formula; symmetry; method; volume-normalized absorption cross section of a small nanosphere in water (400–700 nm) [μm²/μm³]
CaAu₇In₂Si₂; Cmmm; ML-r²SCAN; 18.2
CaZn₂Sn₃; C2/m; ML-r²SCAN; 10.4
Sr₂SbAuN; P4/mmm; ML-r²SCAN; 16.3
SrLaCe₂; P4/mmm; ML-r²SCAN; 18.5
Li₄InGaNi₂; P3; ML-r²SCAN; 24.8
Ca₄In₅Si₂; P2/m; ML-r²SCAN; 19.4
Ti₆Ni₅Ir; Immm; ML-r²SCAN; 11.5
Mn₃CoNiB₅; Cmcm; ML-r²SCAN; 15.1
NiAl₃Zn₄; I4/mmm; ML-r²SCAN; 9.4
Ta₄V₈Si₃Pb₃C₄N₂; P3m1; ML-r²SCAN; 13.8
VNiYIr; Pmmm; ML-r²SCAN; 13.2
Sc₃Ni₂Os₄; C2/m; ML-r²SCAN; 11.1
Ti₂Rh₅Ir; Amm2; ML-r²SCAN; 6.26
ScMg₂Si₂; I4/mmm; ML-r²SCAN; 13.9
Sr₂Pt₂Ti; Fdd2; ML-r²SCAN; 23.1
La₂Ru₄AlSi₃; P4̄m2; ML-r²SCAN; 14.9
Nb₈CrCu₄Pd₃; I4/mmm; ML-r²SCAN; 12.6
Sc₂Ge; P6̄2m; ML-r²SCAN; 15.0
Ba₃NiAl₃Si₂; P6̄2m; ML-r²SCAN; 14.8
SrMgIn₂; I4; ML-r²SCAN; 14.9
ZrTi₃GeAuC₂; P3; ML-r²SCAN; 14.8
Ho₂Mg₃Zn₃Ge₃; P6̄2m; ML-r²SCAN; 8.72
La₆Bi₂Te₃Se; C2/m; ML-r²SCAN+rVV10; 12.0
HfTiZrPd; P4mm; ML-r²SCAN; 16.6
Mg₂TiAl₅; I4/mmm; ML-r²SCAN; 9.2
HfZr₃Au₂; P3₁21; ML-r²SCAN; 14.9
Zr₆Ta₃Al₁₅Ni₂Pd₄; P4mm; ML-r²SCAN; 14.3
YCuIn₂; I4/mmm; ML-r²SCAN; 15.2
Ca₆GaAg; Amm2; ML-r²SCAN; 57.2
Mg₂PtAu; Fm3̄m; ML-r²SCAN; 14.9
Cu₄Ni₅Si; C2/m; ML-r²SCAN; 20.7
Sc₂MgPd₄Zr; P2₁/c; ML-r²SCAN; 25.4